Properties predicted by machine learning for known or invented materials (not calculations)

When HfMnZn (space group Cmcm) is calculated with ML-r2SCAN (remark: probably metallic, and in good metals electrons carry most of the heat), the theoretical minimum κ_L is 0.81 W/m-K. We ran ML-r2SCAN on BiGa3O6 (space group No. 139) and found that its theoretical minimum κ_L is 1.2 W/m-K. We ran ML-r2SCAN on ordered Cd0.25Zn0.75S (space group No. 215) and found that its theoretical minimum κ_L is 0.75 W/m-K. When Ag2Ba2F2SSe (space group No. 99) is calculated with ML-r2SCAN, the theoretical minimum κ_L is 0.57 W/m-K. We ran ML-r2SCAN on NiRh6V (space group No. 139) (remark: probably metallic, and in good metals electrons carry most of the heat) and found that its theoretical minimum κ_L is 1.3 W/m-K. When Ti5CuAu2 (space group P4/mmm) is calculated with ML-r2SCAN (remark: probably metallic, and in good metals electrons carry most of the heat), the theoretical minimum κ_L is 0.9 W/m-K. When B5BiO10Zn (space group No. 14) is calculated with ML-r2SCAN, the theoretical minimum κ_L is 1.5 W/m-K. We ran ML-r2SCAN on Y4C7 (space group P21/c) and found that its theoretical minimum κ_L is 1.3 W/m-K. We ran ML-r2SCAN on Co4Nd3Si13Y3Zr4 (space group No. 12) (remark: probably metallic, and in good metals electrons carry most of the heat) and found that its theoretical minimum κ_L is 1.1 W/m-K. We ran ML-r2SCAN on GaMn2Sn (space group No. 225) (remark: probably metallic, and in good metals electrons carry most of the heat) and found that its theoretical minimum κ_L is 0.69 W/m-K. When Ga9Mn2Y3 (space group No. 71) is calculated with ML-r2SCAN (remark: probably metallic, and in good metals electrons carry most of the heat), the theoretical minimum κ_L is 0.9 W/m-K. We ran ML-r2SCAN on Br3CdK (space group No. 127) and found that its theoretical minimum κ_L is 0.36 W/m-K.